Surrogate-model predictions

With surrogate HSE06, we obtain for one Cl atom in place of a host C atom paired with the Si monovacancy at nearest-neighbour distance in 3C-SiC in F-43m a pair binding energy (Cl_C(+1) + v_Si(-1) + e⁻ → Cl_C–v_Si(-1)) of 5.05 eV.

With surrogate HSE06, we obtain for a single N atom replacing O with one Ni atom in an interstitial position as its nearest neighbour in m-HfO2 a complex binding energy, N_O(0) + Ni_i(+2) → N_O–Ni_i(+2) of 1.2 eV.